Machine-learning estimates for possibly hypothetical materials (not calculations).

With ML-DFT-HSE06, we obtain for F12FrGa7Mo7O28 (space group P4/nmm) a predicted energy band gap of 3.4 eV.
Calculations on V2B3(010)/BeO(10-10) with ML-r²SCAN+rVV10 with HSE06 band edges (remark: this method failed a lab check) yield a Schottky barrier height for electrons of 4.6 eV.
Calculations on Ba2Bi3Pa (space group C2/m) with ML-DFT-r2SCAN yield a ΔE_f of -0.9 eV per atom.
With ML-r²SCAN+rVV10, we obtain for the BrHI2La (10-2) surface (space group P2_1/c) an E_vac − E_VBM of 6.7 eV.